Q: What does an ML model of the study of a defect (r²SCAN, against HSE06's band edges) give for a F substitutional on Te in UTeO₆ (space group Amm2, no. 38) (remark: further charges may be stable)?
A: The defect formation energy at mid-gap under the most favorable growth conditions is 6.52 eV.

Task: estimate the ML-r²SCAN+rVV10 with HSE06 band edges result for F on S's site in Rb2GeS3 (space group P-1) (in the growth that favours it most) (remark: further charges may be stable).
Answer: energy of defect formation with the Fermi level at the gap centre 1.09 eV

Task: estimate the ML-r²SCAN+rVV10 with HSE06 band edges result for an O substitutional on F in RaP₂F₁₂ (space group P1, no. 1) (growth conditions most conducive to defect formation) (remark: further charges may be stable).
Answer: energy of defect formation with the Fermi level at the gap centre 1.08 eV

Task: estimate the ML model of the study of a defect (r²SCAN, against HSE06's band edges) result for Ir in an interstitial position in PdTiGe (space group F4̄3m, no. 216) (remark: further charges may be stable).
Answer: defect formation energy at mid-gap under the most favorable growth conditions 3.19 eV

Q: What does an ML model of the study of a defect (r²SCAN+rVV10, against HSE06's band edges) give for H in an interstitial position in Pb₂K₂Te₃ (space group I2₁3, no. 199) (remark: further charges may be stable)?
A: The defect formation energy at mid-gap under the most favorable growth conditions is 1.56 eV.

Task: estimate the ML-r²SCAN with HSE06 band edges result for a vacant Ag site in TaAg₂O₃F (space group C2/c, no. 15) (growth conditions most conducive to defect formation) (remark: further charges may be stable).
Answer: energy of defect formation with the Fermi level at the gap centre 0.35 eV

Q: What does ML-r²SCAN with HSE06 band edges give for a C substitutional on O in ScGaO₃ (space group C2/m, no. 12) (growth conditions most conducive to defect formation) (remark: further charges may be stable)?
A: The energy of defect formation with the Fermi level at the gap centre is 4.27 eV.

Q: What does an ML model of the study of a defect (r²SCAN+rVV10, against HSE06's band edges) give for interstitial H in SbAsS3 (space group Pnma) (remark: further charges may be stable)?
A: The defect formation energy at mid-gap under the most favorable growth conditions is 0.79 eV.

Q: What does ML-r²SCAN with HSE06 band edges give for interstitial Cu in NaMgBO3 (space group C2/m) (in the growth that favours it most) (remark: further charges may be stable)?
A: The energy of defect formation with the Fermi level at the gap centre is 3.01 eV.

Q: What does ML-r²SCAN with HSE06 band edges give for a vacant O site in Bi₂TeSeO₉ (space group Cmc2₁, no. 36) (growth conditions most conducive to defect formation) (remark: further charges may be stable)?
A: The energy of defect formation with the Fermi level at the gap centre is 0.84 eV.

Task: estimate the ML-r²SCAN+rVV10 with HSE06 band edges result for an In substitutional on Cd in CdTe (space group F4̄3m, no. 216) (growth conditions most conducive to defect formation) (remark: further charges may be stable).
Answer: energy of defect formation with the Fermi level at the gap centre -0.05 eV

Task: estimate the ML-r²SCAN with HSE06 band edges result for interstitial B in CaB2TeO6 (space group P1) (in the growth that favours it most) (remark: further charges may be stable).
Answer: energy of defect formation with the Fermi level at the gap centre 3.80 eV

Q: What does ML-r²SCAN with HSE06 band edges give for an Ag substitutional on Hg in Hg₂Ge₂AsP₃ (space group C2, no. 5) (growth conditions most conducive to defect formation) (remark: further charges may be stable)?
A: The energy of defect formation with the Fermi level at the gap centre is 0.59 eV.

Q: What does ML-r²SCAN+rVV10 with HSE06 band edges give for an Al substitutional on Mg in ZnMg₃Te₄ (space group P4̄3m, no. 215) (growth conditions most conducive to defect formation) (remark: further charges may be stable)?
A: The energy of defect formation with the Fermi level at the gap centre is 0.00 eV.

Task: estimate the ML model of the study of a defect (r²SCAN, against HSE06's band edges) result for N on O's site in SiO2 (space group P43212) (remark: further charges may be stable).
Answer: defect formation energy at mid-gap under the most favorable growth conditions 2.46 eV

Task: estimate the ML-r²SCAN with HSE06 band edges result for a vacant Ge site in CrSi₂₅Ge₉ (space group C2/m, no. 12) (growth conditions most conducive to defect formation) (remark: further charges may be stable).
Answer: energy of defect formation with the Fermi level at the gap centre 2.71 eV

Q: What does ML-r²SCAN with HSE06 band edges give for a vacant Sr site in ZrSr₂O₄ (space group Fd3̄m, no. 227) (growth conditions most conducive to defect formation) (remark: further charges may be stable)?
A: The energy of defect formation with the Fermi level at the gap centre is 1.43 eV.

Task: estimate the ML model of the study of a defect (r²SCAN, against HSE06's band edges) result for a Mg substitutional on In in AlIn₂P₃ (space group I4̄m2, no. 119) (remark: further charges may be stable).
Answer: defect formation energy at mid-gap under the most favorable growth conditions 0.24 eV

Q: What does ML-r²SCAN with HSE06 band edges give for a F substitutional on S in SrS₃ (space group P4̄2₁m, no. 113) (growth conditions most conducive to defect formation) (remark: further charges may be stable)?
A: The energy of defect formation with the Fermi level at the gap centre is 1.16 eV.

Q: What does an ML model of the study of a defect (r²SCAN, against HSE06's band edges) give for H in an interstitial position in Be₂GeSiAs₄ (space group I4̄, no. 82) (remark: further charges may be stable)?
A: The defect formation energy at mid-gap under the most favorable growth conditions is 2.05 eV.

Q: What does an ML model of the study of a defect (r²SCAN+rVV10, against HSE06's band edges) give for a Sb substitutional on Te in Sc₇BiTe₁₂ (space group C2/m, no. 12) (remark: further charges may be stable)?
A: The defect formation energy at mid-gap under the most favorable growth conditions is 0.78 eV.

Q: What does ML-r²SCAN+rVV10 with HSE06 band edges give for a P substitutional on Se in GaSe (space group P6₃/mmc, no. 194) (growth conditions most conducive to defect formation) (remark: further charges may be stable)?
A: The energy of defect formation with the Fermi level at the gap centre is 0.58 eV.

Task: estimate the ML-r²SCAN with HSE06 band edges result for S on F's site in BaF2 (space group Pnma) (in the growth that favours it most) (remark: further charges may be stable).
Answer: energy of defect formation with the Fermi level at the gap centre 2.10 eV

Q: What does ML-r²SCAN with HSE06 band edges give for Ge on Se's site in RuMo2Se4 (space group P-1) (in the growth that favours it most) (remark: further charges may be stable)?
A: The energy of defect formation with the Fermi level at the gap centre is 1.70 eV.

Q: What does ML-r²SCAN+rVV10 with HSE06 band edges give for a Co substitutional on Sb in La₃SbSe₆ (space group Cmc2₁, no. 36) (growth conditions most conducive to defect formation) (remark: further charges may be stable)?
A: The energy of defect formation with the Fermi level at the gap centre is 0.88 eV.

Q: What does ML-r²SCAN with HSE06 band edges give for antisite Ge on the Mg sublattice in Mg₂GeS₄ (space group Fd3̄m, no. 227) (growth conditions most conducive to defect formation) (remark: further charges may be stable)?
A: The energy of defect formation with the Fermi level at the gap centre is 0.18 eV.

Task: estimate the ML-r²SCAN+rVV10 with HSE06 band edges result for a vacant S site in SnAg₂Te₂S (space group Cmc2₁, no. 36) (growth conditions most conducive to defect formation) (remark: further charges may be stable).
Answer: energy of defect formation with the Fermi level at the gap centre 0.93 eV

Task: estimate the ML-r²SCAN with HSE06 band edges result for interstitial S in Mn₃UY₂Cs₃S₉ (space group P2/m, no. 10) (growth conditions most conducive to defect formation) (remark: further charges may be stable).
Answer: energy of defect formation with the Fermi level at the gap centre 0.99 eV

Task: estimate the ML model of the study of a defect (r²SCAN+rVV10, against HSE06's band edges, with one trapped carrier's self-interaction removed) result for interstitial Na in PbS3 (space group P21/m) (remark: further charges may be stable).
Answer: defect formation energy at mid-gap under the most favorable growth conditions 0.63 eV

Q: What does ML-r²SCAN with HSE06 band edges give for a N substitutional on O in double perovskite TiMgLa₂O₆ (growth conditions most conducive to defect formation) (remark: further charges may be stable)?
A: The energy of defect formation with the Fermi level at the gap centre is 1.56 eV.

Q: What does ML-r²SCAN with HSE06 band edges give for a Li substitutional on Be in wurtzite-derived BeCN₂ (growth conditions most conducive to defect formation) (remark: further charges may be stable)?
A: The energy of defect formation with the Fermi level at the gap centre is 0.01 eV.

Q: What does ML-r²SCAN with HSE06 band edges give for a Cl substitutional on N in Al₇ScN₈ (space group Cm, no. 8) (growth conditions most conducive to defect formation) (remark: further charges may be stable)?
A: The energy of defect formation with the Fermi level at the gap centre is 2.03 eV.